These calculated values have been blurred a little, so none is exact.

The approximate HSE functional places the complex binding energy for Al_Hf⁰ + Y_Hf⁰ → (Al_Hf-Y_Hf)⁰ (isolated defects minus complex) for Al on Hf's site next to Y on Hf's site in HfZrO4 (Pc, an ordered alloy) (remark: the host may rearrange around Al_Hf–Y_Hf(0)) at 0.95 eV.
If approximate HSE is used for the Hᵢ-Fᵢ associate in InGaZnO₄ (P2/m, monoclinic, an ordered alloy) (remark: F_i can rearrange into a lower defect), the resulting complex binding energy for Fᵢ⁻¹ + Hᵢ⁺¹ → (Fᵢ-Hᵢ)⁰ (isolated defects minus complex) is 1.22 eV.
Within approximate r²SCAN, the complex binding energy for S_N⁺¹ + Vac_N⁻¹ → (S_N-Vac_N)⁰ (isolated defects minus complex) for S on N's site next to a vacancy of N in BN (F-43m) (remark: S_N–v_N(0) can rearrange into a lower defect; S_N–v_N can rearrange into a lower defect; v_N can rearrange into a lower defect) comes to 2.25 eV.
For the Oᵢ-Si_Ga associate in beta-Ga₂O₃, we find the approximate PBE0 complex binding energy for Si_Ga⁺¹ + Oᵢ⁻² → (Si_Ga-Oᵢ)⁻¹ (isolated defects minus complex) to be 0.8 eV.
